Sr2Ca2Bi6Se13 (#52)
functional: ML-r²SCAN+rVV10
estimated band gap: 1.2 eV

RaTiSi3O9 (#215)
functional: ML-TASK
estimated band gap: 4.5 eV

TiHf2GaAl8 (Pban)
functional: ML-r²SCAN
estimated band gap: 0.0 eV

Fe3Co9AsO3 (P1)
functional: ML-r²SCAN
estimated band gap: 0.0 eV